Estimated by a model fitted to DFT

Compound, Method, Remark, Work of separation [J/m²]
P4/mmm Ca3BN3(110) on Pna21 CdP2(100), ML-estimated r²SCAN+rVV10, -, 0.8
SiC(110) (F-43m)/rock-salt NaI(110), ML-estimated r²SCAN+rVV10, -, 0.7
orthorhombic W2C(010)/rosiaite-type PbSb2O6(11-20), ML-estimated r²SCAN+rVV10, this method failed a lab check: work of separation, 3.9
cubic YP(100)/hexagonal LaSeF(10-10), ML-estimated r²SCAN+rVV10, this method failed a lab check: work of separation, 0.9
cubic Nb3Ge(100)/SiC(110) (F-43m), ML-estimated r²SCAN+rVV10, this method failed a lab check: work of separation, 3.6
tetragonal CuAlSe2(110)/trigonal BaMg2P2(0001), ML-estimated r²SCAN+rVV10, -, 0.8
film of Re(0001) on Zr-terminated CaZrO3(010), ML-estimated r²SCAN+rVV10, this method failed a lab check: a work of adhesion's change between two substrates, 1.6
β-W(100)/kagome CoSn(10-10), ML-estimated r²SCAN+rVV10, -, 4.5